These calculated values have been blurred a little, so none is exact

Within approximate HSE06, Mg substituting for Hf beside Ba on the Hf site in monoclinic HfO2 (P21/c) (remark: the host may rearrange around Ba_Hf–Mg_Hf(0); the host may rearrange around Ba_Hf(0)) is found to have a charge-neutral pair binding energy of 1.54 eV. A silicon vacancy beside fluorine in place of one carbon atom in 4H-SiC (P63mc) was studied in approximate HSE06 (remark: v_Si can rearrange into a lower defect), where its binding energy (positive if they attract) (F_C(0) + v_Si(-3) → F_C–v_Si(-3)) equals 4.22 eV. The nearest-neighbour pair of a single Ti atom replacing Si and the Ge-on-Si substitution in β-Si3N4 was studied in approximate HSE06 (remark: Ge_Si–Ti_Si(-3) has rearranged away from the named sites; some electrons of Ge_Si–Ti_Si(-3) may be the host's own), where its energy gain upon Ge_Si(-2) + Ti_Si(-1) → Ge_Si–Ti_Si(-3) equals -0.95 eV. Within approximate r2SCAN, Zn(i)^+2 in anatase TiO2 is found to have a hopping barrier for long-range diffusion (in all three dimensions) of 1.05 eV. Within approximate HSE06, the 1NN complex of an interstitial Li atom with As on the N sublattice in wurtzite GaN (P63mc) is found to have an association energy for As_N(+1) + Li_i(+1) → As_N–Li_i(+2) of 0.11 eV. Within approximate r2SCAN, interstitial Pd diffusion in BeO (P63mc) (wurtzite, charge 0) is found to have a migration energy (within the (0 0 1) plane) of 0.69 eV. W substituting for Hf next to Y substituting for Zr in HfZrO4 (Pc) (an ordered alloy) was studied in approximate HSE06, where its neutral binding energy equals 3.8 eV. Within approximate r2SCAN, the -2 state of the O interstitial in ZnS (zinc-blende) is found to have an activation energy for migration (in all three dimensions) of 1.72 eV. Te at a site normally held by Si next to an extra F atom between lattice sites in diamond cubic Si (Fd-3m) was studied in approximate HSE06, where its reaction energy gain for Te_Si(+1) + F_i(-1) → Te_Si–F_i(0) equals 1.16 eV. Within approximate HSE06, Hf substituting for Zr paired with substitutional Si on the Zr sublattice in monoclinic ZrO2 (P21/c) is found to have a 0/-1 level, VBM-referenced of 4.86 eV. Within approximate r2SCAN, the +1 state of interstitial Mn in zinc-blende ZnSe (unpaired electrons: 4) is found to have an activation energy for migration (in all three dimensions) of 0.05 eV. Al on Ge's site next to interstitial H in quartz-type GeO2 was studied in approximate HSE06, where its transition level above valence band (+1/0) equals 0.21 eV. Within approximate HSE06, a single Zr atom replacing Y and the Zr-on-Y substitution on neighbouring sites in bixbyite Y2O3 is found to have a binding energy (attraction positive) for Zr_Y(0) + Zr_Y(0) → Zr_Y–Zr_Y(0) of 0.34 eV. A Cd atom occupying an In site next to a vacant In site in zinc-blende InP was studied in approximate HSE06 (remark: Cd_In–v_In can rearrange into a lower defect; at or just beyond a band edge in HSE06), where its ε(-3/-4) above the valence band maximum equals 1.49 eV. Within approximate HSE06, the first-neighbour pair formed by substitutional F on the O site and the H_i defect in HfSiO4 (I41/amd) is found to have a binding energy for F_O(+1) + H_i(-1) → F_O–H_i(0) of 1.5 eV. Within approximate r2SCAN, the Au interstitial carrying total charge +1 in orthorhombic Si2N2O is found to have a rate-limiting migration barrier (along [0 0 1]) of 0.33 eV. A missing O atom beside Na replacing a Mg atom in rock-salt MgO was studied in approximate HSE06, where its location of ε(+1/0) above the valence band edge equals 2.8 eV. Within approximate HSE06, a vacant oxygen site beside yttrium substituting for aluminum in sapphire (Al2O3) is found to have a -1/-2 charge-state transition energy above the VBM of 8.24 eV. S migration by the interstitial mechanism in ZnO (P63mc) (wurtzite, charge +2) was studied in approximate r2SCAN, where its migration barrier (within the (0 0 1) plane) equals 0.88 eV. Within approximate HSE06, the nearest-neighbour configuration of Ga substituting for Si and a single N atom replacing O in α-quartz SiO2 is found to have a fixed-charge binding energy (q = 0) of 2.05 eV. N at an O site in InGaZnO4 (P2/m) (an ordered alloy) was studied in approximate HSE06 (remark: N_O(+4) may not be converged), where its +4/0 level relative to the VBM equals 0.72 eV. An oxygen atom at an interstitial site in bixbyite In2O3 was studied in approximate HSE06, where its thermodynamic +2/+1 level above the valence band equals 0.59 eV. The -4 state of Be(Sc) diffusing via V(Sc) in Sc2O3 (bixbyite) was studied in approximate r2SCAN (remark: The guest and the vacancy have formal charges of one sign, so they may repel, and be kept together only by the definition), where its activation energy for migration (in all three dimensions) equals 2.82 eV. Within approximate r2SCAN, In substituting B and migrating via a B vacancy [-3] in cubic BN is found to have a rate-limiting migration barrier (in all three dimensions) of 3.56 eV. Within approximate HSE06, In on Sn's site next to Sb on Sn's site in rutile SnO2 is found to have a neutral binding energy of 2.98 eV. Within approximate HSE06, Y in place of one Al atom paired with a missing N atom in wurtzite AlN is found to have a reaction energy gain for Y_Al(0) + v_N(-1) → Y_Al–v_N(-1) of 1.77 eV. The Ga_i defect as a nearest neighbour of one S atom in place of a host O atom in β-Ga2O3 (C2/m) was studied in approximate HSE06 (remark: S_O–Ga_i(+5) may not be converged; S_O–Ga_i(+3) may not be converged), where its thermodynamic +5/+3 level above the valence band equals 1.41 eV. Within approximate HSE06, Ge on the La sublattice as a nearest neighbour of one Ge atom in place of a host La atom in hexagonal La2O3 is found to have a 0/-2 level relative to the VBM of 3.36 eV. Within approximate HSE06, phosphorus in place of one carbon atom next to interstitial hydrogen in diamond is found to have an association energy for P_C(+1) + H_i(-1) → P_C–H_i(0) of 2.47 eV. C on As's site next to Si on Ga's site in In0.5Ga0.5As, with In and Ga in alternate (001) planes (the real alloy is mostly random) was studied in approximate HSE06 (remark: C_As–Si_Ga(0) can rearrange into a lower defect), where its binding energy (positive if they attract) (between neutral defects) equals 1.37 eV.